Machine-learning estimates, not calculations

The Ge_Ga-Re_Ga pair in wurtzite GaN was studied in ML-predicted HSE06, where its binding energy (positive if they attract) (Ge_Ga(+1) + Re_Ga(-1) → Ge_Ga–Re_Ga(0)) equals 0.46 eV.
P at a site normally held by Ge and Be on the Ge sublattice on neighbouring sites in zinc-blende SiGe (an ordered alloy) was studied in ML-predicted HSE06, where its binding energy (positive if they attract) (Be_Ge(-2) + P_Ge(+1) → Be_Ge–P_Ge(-1)) equals 0.59 eV.
A single N atom replacing O next to Y at a site normally held by Zn in InGaZnO4 (P2/m) (an ordered alloy) was studied in ML-predicted HSE06 (remark: shallow levels aren't counted), where its CBM-referenced depth of ε(+5/+1) equals 2.37 eV.
Within estimated HSE06, the 1NN complex of an extra Co atom between lattice sites with Mg on the Ga sublattice in β-Ga2O3 (C2/m) is found to have an energy released by the reaction Mg_Ga(-1) + Co_i(+1) → Mg_Ga–Co_i(0) of 0.62 eV.
Within ML-HSE06, a nearest-neighbor pair of titanium at an aluminum site and tin in place of one aluminum atom in α-Al2O3 (R-3c) is found to have a fixed-charge binding energy (q = +2) of -0.4 eV.
Interstitially diffusing Ni carrying total charge +3 in SrTiO3 (I4/mcm) (tetragonal) was studied in ML-estimated r2SCAN, where its migration barrier equals 2.15 eV.
Within ML-predicted HSE06, the S_C-Li_i complex in 3C-SiC is found to have a Fermi-level-dependent binding energy at the conduction band's bottom of -0.4 eV.
B migration by the vacancy mechanism in YOF (R-3m) (rhombohedral, on Y's site, paired with a vacancy of Y, charge -3) was studied in surrogate r2SCAN, where its migration enthalpy equals 2.54 eV.
Si on O's site next to a vacancy of Hf in ferroelectric orthorhombic HfO2 was studied in ML-HSE06 (remark: shallow levels aren't counted), where its -2/-4 thermodynamic level (from VBM) equals 4.1 eV.
Within estimated HSE06, Ta_Zn + V_Zn complex with charge -2 in ZnTe (F-43m) (zinc-blende) is found to have a migration enthalpy of 1.59 eV.
Within estimated r2SCAN, interstitially diffusing F in the +1 charge state in zinc-blende AlAs is found to have a rate-limiting migration barrier of 1.55 eV.
Within ML-r2SCAN, the In_N-V_N pair in TaN (P-6m2) (WC-type) is found to have a rate-limiting migration barrier of 4.97 eV.
A complex of calcium on the yttrium site and a copper interstitial in cubic Y2O3 was studied in ML-HSE06, where its stabilization energy of the pair in Ca_Y(-1) + Cu_i(+2) → Ca_Y–Cu_i(+1) equals 0.89 eV.
The complex formed by the Li interstitial and the vanadium interstitial in Si was studied in surrogate hybrid DFT (HSE06), where its Eb (energy cost of separating the pair) for EF at the VBM equals -0.48 eV.
Within ML-estimated HSE06, a Br atom occupying an O site next to a Te_O substitution in anatase TiO2 (remark: shallow levels aren't counted) is found to have a location of ε(+5/+3) above the valence band edge of 1.56 eV.
Within surrogate HSE06, a single Al atom replacing La in the first coordination shell of a single Mn interstitial in hexagonal La2O3 (remark: shallow levels aren't counted) is found to have a +2/+1 charge-state transition energy above the VBM of 2.81 eV.
The Co_i-Li_i complex in monoclinic ZrO2 (P21/c) was studied in ML-predicted HSE06, where its binding energy for all-neutral constituents equals 0.7 eV.
N on C's site next to interstitial vanadium (V, which isn't a vacancy) in C (Fd-3m) was studied in surrogate HSE06, where its binding energy (positive if they attract) (N_C(-1) + vanadium_i(0) → N_C–vanadium_i(-1)) equals 3.45 eV.
Be on Ga's site next to W on Ga's site in zinc-blende GaAs was studied in ML-estimated HSE06, where its binding energy of the pair in charge state +2 equals 0.66 eV.
The C_Sb substitutional defect in the first coordination shell of a single Ag atom replacing Ga in cubic GaSb was studied in ML-estimated HSE06 (remark: shallow levels aren't counted), where its E(-1/-2) − E_VBM equals 0.26 eV.
B on N's site next to interstitial vanadium (V, which isn't a vacancy) in h-BN (P63/mmc) was studied in ML-predicted DFT-HSE06 (remark: shallow levels aren't counted), where its charge-state transition level (0/-1) referenced to the VBM equals 4.14 eV.
The nearest-neighbour pair of Sc at a site normally held by Al and I occupying one N site in wurtzite AlN (P63mc) was studied in ML-HSE06, where its defect-pair binding energy for I_N(+1) + Sc_Al(0) → I_N–Sc_Al(+1) equals 0.52 eV.
A vacancy left by a missing N atom adjacent to substitutional Ba on the Si site in sinoite (Si2N2O) was studied in ML-estimated HSE06 (remark: shallow levels aren't counted), where its transition level below conduction band (-1/-2) equals 1.36 eV.
The H interstitial as a nearest neighbour of Se on the Te sublattice in zinc-blende CdTe was studied in ML-HSE06, where its pair binding energy for a Fermi level at the conduction band's bottom equals 0.31 eV.